Estimates for ideal, clean interfaces

Q: What does estimated r2SCAN+rVV10 give for PrPt2(110) [Fd-3m] deposited on KPrO2(10-14) [R-3m] (remark: this method failed a lab check: work of separation)?
A: The work of separation is 1.1 J/m².

Q: What does estimated r2SCAN+rVV10 give for pentatitanium trisilicide (10-10) [P63/mcm] deposited on tantalum phosphide (103) [I41md]?
A: The work of separation is 3.8 J/m².

Task: estimate the estimated r2SCAN+rVV10 result for dinickel germanide (100) [Pnma] deposited on cadmium(10-10) [P63/mmc].
Answer: work of separation 2 J/m²

Task: estimate the estimated r2SCAN+rVV10 result for niobium(111) [Im-3m] deposited on Ni3Sn4(20-1) [C2/m].
Answer: work of separation 3.6 J/m²

Task: estimate the estimated r2SCAN+rVV10 result for I4/mmm Na3PaF8(110) on I41/amd TiO2(101).
Answer: work of separation 0.5 J/m²

Task: estimate the estimated r2SCAN+rVV10 result for NaTmS2(10-14) [R-3m] deposited on lanthanum tantalate (100) [P21/c].
Answer: work of separation 1 J/m²

Task: estimate the estimated r2SCAN+rVV10 result for trivanadium silicide (100) [Pm-3n] deposited on titanium trialuminide (101) [I4/mmm].
Answer: work of separation 3.9 J/m²

Task: estimate the estimated r2SCAN+rVV10 result for lanthanum bismuthide (100) [Fm-3m] deposited on PtSn2(110) [Fm-3m].
Answer: work of separation 1.1 J/m²